glassy SiAlOxNy (Si:Al = 52:48, O:N = 60:40) by ML-r²SCAN+rVV10 (remark: a learned potential made the glass) → elastic modulus 168 GPa
glassy SiLaAlOxNy (Si:La:Al = 35:34:31, O:N = 50:50) by ML-r²SCAN+rVV10 (remark: a learned potential made the glass) → elastic modulus 118 GPa
amorphous Ga30In21Ge13Te36 by ML-r²SCAN+rVV10 (remark: a learned potential made the glass) → elastic modulus 42.3 GPa
glassy La0.67Si0.21Sc0.12O1.605 by ML-r²SCAN+rVV10 (remark: a learned potential made the glass) → elastic modulus 83 GPa
glassy Zr0.74Ta0.15Hf0.11O2.075 by ML-r²SCAN+rVV10 (remark: a learned potential made the glass) → elastic modulus 135 GPa
amorphous Fe63B14Ta23 by ML-r²SCAN (remark: a learned potential made the glass; the modulus is about 15% above a fully relaxed glass's) → elastic modulus 166 GPa
glassy Si0.83Ta0.09Nb0.08O2.085 by ML-r²SCAN+rVV10 (remark: a learned potential made the glass) → elastic modulus 64 GPa
glassy Hf0.4Y0.35Ti0.25O1.825 by ML-r²SCAN+rVV10 (remark: a learned potential made the glass) → elastic modulus 130 GPa
melt-quenched amorphous P3Ta30Zr67 by ML-r²SCAN (remark: a learned potential made the glass; the modulus is about 15% above a fully relaxed glass's) → elastic modulus 80 GPa
glassy Zn0.31W0.26Si0.22Ga0.21O1.845 by ML-r²SCAN+rVV10 (remark: a learned potential made the glass) → elastic modulus 56 GPa
amorphous Si17Sn11Se72 by ML-r²SCAN+rVV10 (remark: a learned potential made the glass) → elastic modulus 14.5 GPa
amorphous Sb56Ge23Te21 by ML-r²SCAN+rVV10 (remark: a learned potential made the glass) → elastic modulus 33.1 GPa
glassy AlZrOxNy (Al:Zr = 64:36, O:N = 80:20) by ML-r²SCAN+rVV10 (remark: a learned potential made the glass) → elastic modulus 156 GPa
glassy B0.4In0.38Al0.22O1.5 by ML-r²SCAN+rVV10 (remark: a learned potential made the glass) → elastic modulus 91 GPa
glassy ZrLaBOxNy (Zr:La:B = 83:13:4, O:N = 90:10) by ML-r²SCAN+rVV10 (remark: a learned potential made the glass) → elastic modulus 128 GPa
glassy Zr0.55Ti0.29Pb0.16O1.84 by ML-r²SCAN+rVV10 (remark: a learned potential made the glass) → elastic modulus 106 GPa
amorphous La76P15K9 oxide by ML-r²SCAN+rVV10 (remark: a learned potential made the glass) → elastic modulus 68 GPa
glassy K0.85Ti0.15O0.725 by ML-r²SCAN+rVV10 (remark: a learned potential made the glass) → elastic modulus 27.3 GPa
glassy Ta0.39Ti0.33Ge0.28O2.195 by ML-r²SCAN+rVV10 (remark: a learned potential made the glass) → elastic modulus 84 GPa
amorphous Si64Ge19Al17 oxide by ML-r²SCAN+rVV10 (remark: a learned potential made the glass) → elastic modulus 65 GPa
amorphous Nb59Ti28Ta13 oxide by ML-r²SCAN+rVV10 (remark: a learned potential made the glass) → elastic modulus 82 GPa
glassy Ga43Ge13Sb4Se40 by ML-r²SCAN+rVV10 (remark: a learned potential made the glass) → elastic modulus 54 GPa
glassy GeYOxNy (Ge:Y = 73:27, O:N = 53:47) by ML-r²SCAN+rVV10 (remark: a learned potential made the glass) → elastic modulus 109 GPa
amorphous Fe70P19Sb11 by ML-r²SCAN (remark: a learned potential made the glass; the modulus is about 15% above a fully relaxed glass's) → elastic modulus 115 GPa
glassy HfSiLaOxNy (Hf:Si:La = 70:17:13, O:N = 81:19) by ML-r²SCAN+rVV10 (remark: a learned potential made the glass) → elastic modulus 130 GPa
glassy Ag3Se97 by ML-r²SCAN+rVV10 (remark: a learned potential made the glass) → elastic modulus 13.3 GPa
amorphous Si67P26Ge7 oxide by ML-r²SCAN+rVV10 (remark: a learned potential made the glass) → elastic modulus 60 GPa
amorphous Ti55Ni45 oxide by ML-r²SCAN+rVV10 (remark: a learned potential made the glass) → elastic modulus 121 GPa
amorphous Ge21Sb6Te73 by ML-r²SCAN+rVV10 (remark: a learned potential made the glass) → elastic modulus 20.3 GPa
melt-quenched amorphous Mo41Ni19Si23W17 by ML-r²SCAN (remark: a learned potential made the glass; the modulus is about 15% above a fully relaxed glass's) → elastic modulus 198 GPa
glassy Ag30Ge14Se31Te25 by ML-r²SCAN+rVV10 (remark: a learned potential made the glass) → elastic modulus 31.1 GPa
melt-quenched amorphous B12Co5Fe78W5 by ML-r²SCAN (remark: a learned potential made the glass; the modulus is about 15% above a fully relaxed glass's) → elastic modulus 163 GPa